{"compound": "Rh(110) contact to ML InSe", "method": "ML-r2SCAN+rVV10", "work of separation without relaxation [J/m²]": 2.0}
{"compound": "Ru(10-10) contact to ML PdSe₂", "method": "ML-r2SCAN+rVV10", "work of separation without relaxation [J/m²]": 4.6}